Machine-learning estimates, not calculations

surrogate r2SCAN+rVV10 predicts that the Fm-3m K2Se(111)/P-3m1 MgI2(0001) interface has an ideal work of separation of 0.16 J m⁻². surrogate r2SCAN+rVV10 predicts that the I4/mmm TiGa3(001)/Im-3m Cs(100) interface has an ideal work of separation of 0.64 J m⁻². surrogate r2SCAN+rVV10 predicts that the Pm-3m TmAu(110)/P21/m ZrTe3(10-1) interface has an ideal work of separation of 1.7 J m⁻². surrogate r2SCAN+rVV10 predicts that CuAu(101) deposited on Al-ended LiAlO2(101) (remark: this method failed a lab check: a work of adhesion's change between two substrates) has an ideal work of separation of 1.17 J m⁻². surrogate r2SCAN+rVV10 gives the P6/mmm NbAu2(10-11)/Fm-3m K2SnCl6(110) interface (remark: this method failed a lab check: work of separation) an ideal work of separation of 1.07 J m⁻². surrogate r2SCAN+rVV10 gives Fm-3m SrF2(110) on Pa-3 PtP2(110) an ideal work of separation of 0.53 J m⁻². surrogate r2SCAN+rVV10 predicts that the P-3m1 Sc2C(01-11)/Fd-3m ScNi2(111) interface has an ideal work of separation of 3.17 J m⁻². surrogate r2SCAN+rVV10 predicts that the P63/mmc Ru(0001)/I-42m Cu2ZnGeSe4(101) interface (remark: this method failed a lab check: work of separation) has an ideal work of separation of 2.7 J m⁻². surrogate r2SCAN+rVV10 gives the P63/mcm Sc5Ge3(10-10)/Cmcm ScGe2(010) interface an ideal work of separation of 2.97 J m⁻². surrogate r2SCAN+rVV10 gives the R-3m SnSb2Te4(0001)/C2/c BiVO4(010) interface an ideal work of separation of 0.31 J m⁻². surrogate r2SCAN+rVV10 predicts that the Pm-3m TiRe(100)/Pnnm CuSe2(010) interface has an ideal work of separation of 3.62 J m⁻². surrogate r2SCAN+rVV10 predicts that Fd-3m LaNi2(111) on Fd-3m Ge(111) (remark: this method failed a lab check: work of separation) has an ideal work of separation of 2.15 J m⁻². surrogate r2SCAN+rVV10 predicts that the Fd-3m YIr2(100)/Fd-3m MgSc2S4(100) interface (remark: this method failed a lab check: work of separation) has an ideal work of separation of 2.39 J m⁻². surrogate r2SCAN+rVV10 gives the P42/nmc Nb4O5(100)/P21/m MoTe2(001) interface an ideal work of separation of 1.08 J m⁻². surrogate r2SCAN+rVV10 predicts that the P-6m2 MoP(10-10)/Fm-3m Li3Sb(110) interface (remark: this method failed a lab check: work of separation) has an ideal work of separation of 1.45 J m⁻². surrogate r2SCAN+rVV10 gives the Fm-3m Pd(100)/R-3c Zr3O(0001) interface an ideal work of separation of 5.56 J m⁻². surrogate r2SCAN+rVV10 predicts that the Im-3m W(110)/I4/mmm NbGa3(101) interface has an ideal work of separation of 4.06 J m⁻². surrogate r2SCAN+rVV10 gives Pa-3 PdAs2(110) on Im-3m Li(110) an ideal work of separation of 2.29 J m⁻². surrogate r2SCAN+rVV10 predicts that the Pm-3n Nb3Ge(100)/Pa-3 FeS2(100) interface (remark: this method failed a lab check: work of separation) has an ideal work of separation of 3.46 J m⁻². surrogate r2SCAN+rVV10 predicts that the P63/mmc Cr2AlC(0001)/Fm-3m LaSb(100) interface has an ideal work of separation of 2.49 J m⁻². surrogate r2SCAN+rVV10 predicts that Pmmn RuB2(110) on P4/nmm WO3(001) (remark: this method failed a lab check: work of separation) has an ideal work of separation of 1.23 J m⁻². surrogate r2SCAN+rVV10 gives P4/mbm YB4(100) on F-43m CdS(111)A (remark: this method failed a lab check: work of separation) an ideal work of separation of 1.93 J m⁻². surrogate r2SCAN+rVV10 predicts that the Fm-3m Au(110)/I41md TaAs(103) interface has an ideal work of separation of 1.82 J m⁻². surrogate r2SCAN+rVV10 gives P-3m1 Mg3Sb2(10-11) on R-3m KErTe2(10-11) an ideal work of separation of 0.59 J m⁻². surrogate r2SCAN+rVV10 gives the Pmna PdP2O6(010)/R-3m LiRhO2(10-14) interface an ideal work of separation of 0.99 J m⁻². surrogate r2SCAN+rVV10 gives R-3m NaErS2(10-14) on F-43m InP(110) an ideal work of separation of 0.56 J m⁻². surrogate r2SCAN+rVV10 predicts that the Pm-3m YbHg(111)/Pbcn V2C(010) interface has an ideal work of separation of 2.54 J m⁻². surrogate r2SCAN+rVV10 gives the Pnma Ni2Si(001)/C2/m TaSb2(20-1) interface an ideal work of separation of 2.24 J m⁻². surrogate r2SCAN+rVV10 predicts that the P63/mmc ZrNi3(10-10)/Fm-3m TaC(100) interface has an ideal work of separation of 3.21 J m⁻². surrogate r2SCAN+rVV10 gives the Pnma Cr3C2(100)/Pm-3m SrTiO3(100) interface (remark: this method failed a lab check: work of separation) an ideal work of separation of 2.71 J m⁻². surrogate r2SCAN+rVV10 gives the P63/mmc Nb4AlC3(0001)/Pnna BiNbO4(010) interface (remark: this method failed a lab check: work of separation) an ideal work of separation of 1.7 J m⁻². surrogate r2SCAN+rVV10 predicts that P63/mmc Nb4AlC3(0001) on R-3 CaSnO3(01-12) (remark: this method failed a lab check: work of separation) has an ideal work of separation of 2.55 J m⁻².